Machine-learning estimates, not calculations

VB₂ (101̄2) (P6/mmm) on a VNi₃ (101) (I4/mmm) substrate by estimated r2SCAN+rVV10 => ideal work of separation 4.91 J m⁻²
TbNiSb (110) (F4̄3m) on an AlAs (110) (F4̄3m) substrate by estimated r2SCAN+rVV10 => ideal work of separation 1.32 J m⁻²